Crystal	Functional	Valence band offset (CaZn<sub>2</sub>P<sub>2</sub> relative to InGaSb<sub>2</sub>) [eV]
P-3m1 CaZn2P2(10-11) on P-4m2 InGaSb2(100) [zincblende (110)]	ML-r2SCAN+rVV10 with HSE06 band edges	-0.2